Estimates, from a fitted model

Columns: ML-estimated IP [electron-volts]; ML-estimated volume per atom [Å³]; ML-estimated Young's modulus [GPa]; ML-estimated bulk modulus [GPa]
Ca2GaI7 = 6.73, 40.6, 17, 13.6
Rb2NaFeC6N6 = 6.54, 18.25, 31, 26.0
F = 11.58, 15.15, 9, 4.01
Fd-3m Sn3P4 = 5.25, 22.6, 90, 54
Sm1.94Y0.06Sn2O7 = 6.53, 13.09, 240, 196
NaSrSb0.96P0.04 = 3.43, 31.4, 52, 32.3
AgAs9Se14 = 5.51, 25.2, 34, 23.7
Tb2Se3 = 6.09, 24.7, 90, 75
Ca0.29Sn1.71N2 = 5.09, 14.86, 170, 107
KBeSb = 3.41, 27.5, 54, 31.2
S0.7Se1.3Zr = 6.42, 24.2, 60, 37.0
Sn2Se2S = 5.21, 25.5, 40, 31.7
AgCdP = 5.03, 19.31, 80, 79
BaNb4CuTeF11 = 5.40, 15.23, 80, 65
PdPO3 = 6.71, 13.60, 51, 34.9
ZrSe1.49S0.51 (P-3m1, #164) = 6.35, 24.4, 59, 36.3